Q: What does ML-r2SCAN and r2SCAN+rVV10 give for ordered BeCu₂Pt₂Se₂.₅S₂.₅ (P4₂/m)?
A: The ε_ion is 1.44.

Q: What does ML-r2SCAN give for MgZnOCr (P6₃mc)?
A: The ε_ion is 7.0.

Task: estimate the ML-r2SCAN and r2SCAN+rVV10 result for BaCa₂Te₃ (Immm).
Answer: ε_ion 6.2

Q: What does ML-r2SCAN and r2SCAN+rVV10 give for Bi₃Cd₂Se₄SO₃ (C2/m)?
A: The ε_ion is 31.9.

Q: What does ML-r2SCAN give for RuScCaSrO₆ (P2₁)?
A: The ε_ion is 21.6.

Q: What does ML-r2SCAN give for Ba₃CoC₃N₃ (P6₃/m)?
A: The ε_ion is 7.3.

Q: What does ML-r2SCAN give for SbBO₄ (I4₁/amd)?
A: The ε_ion is 7.3.

Task: estimate the ML-r2SCAN and HSE06 result for TaCuS₃F (P1̄).
Answer: ε_ion 6.1

Q: What does ML-r2SCAN give for FrFe3Ge3Mo2O16 (P-3)?
A: The ε_ion is 7.4.

Q: What does ML-r2SCAN give for Bi₂Mg₂SrN₄ (Cm)?
A: The ε_ion is 12.3.

Q: What does ML-r2SCAN give for NbSr₂N₃ (Cmc2₁)?
A: The ε_ion is 6.5.

Task: estimate the ML-r2SCAN and r2SCAN+rVV10 result for Ca₂BaP₂ (P3̄m1).
Answer: ε_ion 7.3